Estimates for ideal, clean interfaces

ML-estimated r2SCAN+rVV10 run on C15 YPt2(100) deposited on orthorhombic Bi2TeO6(010) (remark: this method failed a lab check: work of separation) finished: interface separation energy = 3.43 J/m²
ML-estimated r2SCAN+rVV10 run on hexagonal NbAu2(11-20) deposited on orthorhombic NiGe(101) finished: interface separation energy = 3.34 J/m²
ML-estimated r2SCAN+rVV10 run on rhombohedral Sb(01-15) deposited on tetragonal NbPd3(101) finished: interface separation energy = 2.9 J/m²
ML-estimated r2SCAN+rVV10 run on orthorhombic HfSi(210) deposited on wolframite InNbO4(010) (remark: this method failed a lab check: work of separation) finished: interface separation energy = 1.79 J/m²
ML-estimated r2SCAN+rVV10 run on B27-TiB(001) deposited on cubic MgSe(100) (remark: this method failed a lab check: work of separation) finished: interface separation energy = 1.44 J/m²
ML-estimated r2SCAN+rVV10 run on Fm-3m ZrC(100) on Fm-3m NaI(100) (remark: this method failed a lab check: work of separation) finished: interface separation energy = 0.39 J/m²
ML-estimated r2SCAN+rVV10 run on cubic LaS(100) deposited on rock-salt InTe(100) finished: interface separation energy = 1.19 J/m²
ML-estimated r2SCAN+rVV10 run on trigonal Ta2C(01-11) deposited on marcasite-type OsSb2(010) (remark: this method failed a lab check: work of separation) finished: interface separation energy = 2.15 J/m²
ML-estimated r2SCAN+rVV10 run on hcp Er(10-11) deposited on trigonal Co2AlSi2(01-11) finished: interface separation energy = 3.4 J/m²
ML-estimated r2SCAN+rVV10 run on hexagonal C(0001) deposited on orthorhombic Sc2S3(001) (remark: this method failed a lab check: work of separation) finished: interface separation energy = 0.28 J/m²
ML-estimated r2SCAN+rVV10 run on α-Ga(100) deposited on trigonal SiTe2(0001) finished: interface separation energy = 0.59 J/m²
ML-estimated r2SCAN+rVV10 run on L12 NbIr3(110) deposited on tetragonal MnAl(201) finished: interface separation energy = 5.11 J/m²